Surrogate-model predictions (not first-principles results):

At the ML model of a dielectric-dependent hybrid+SOC level, the junction between β-In0.5Ga1.5O3 and β-AlGaO3, strained to β-Ga2O3 (−201) (remark: this method failed a lab check) shows a CBO (β-AlGaO3 − β-In0.5Ga1.5O3) of 1.02 eV. According to ML-HSE06+SOC, In0.9375Ga0.0625As/InP on GaSb(001) (remark: this method failed a lab check) has a VBO (In0.9375Ga0.0625As − InP) of 0.24 eV. According to ML-r2SCAN, RbBF4 (space group P4mm) has a static dielectric constant κ of 4.22. According to ML-r2SCAN, the (010) facet of Bi2ZnF11 (bismuth zinc fluoride) (space group Ibam, #72) has a vacuum work function of 7.14 eV. According to ML-r2SCAN+rVV10 with HSE06 band edges, a film of trigonal ZrS2 (0001) on rhombohedral BaTiO3 (11-20) has a VBO (ZrS2 − BaTiO3) of 0.36 eV. According to ML-r2SCAN, amorphous SiO2/HfO2 with an oxide layer of 75% Ac and 25% Mo (remark: a learned potential made the glass; this method failed a lab check; the HfO2 is largely crystalline) has a Vth change of -0.528 V. According to ML-HSE06+SOC, Si0.71875Ge0.28125/Ge on GaAs(001) (remark: this method failed a lab check) has a VBO (Si0.71875Ge0.28125 − Ge) of -0.47 eV. According to ML-r2SCAN, amorphous SiO2/HfO2 with an oxide layer of P, at 3.6×10¹⁴ cations/cm² (remark: a learned potential made the glass; this method failed a lab check; the HfO2 is largely crystalline) has a Vth change of -0.478 V. At the ML-r2SCANh level, CsTiTaO5 (space group Pc) (remark: without LO-TO splitting) shows an ω_max(Γ) of 940 cm⁻¹. According to ML-r2SCAN, the (10-12) surface of Ag3Ge4Te6F6 (space group P-3m1) has a vacuum work function of 5.25 eV. According to ML-r2SCAN+rVV10, an orthorhombic OsP2 (101)/orthorhombic CaCl2 (010) stack (remark: this method failed a lab check) has a work of interfacial separation of 0.52 J m-2. According to ML-r2SCAN, Ra2PuSbO6 (space group P2/m) has a predicted bandgap of 0.72 eV.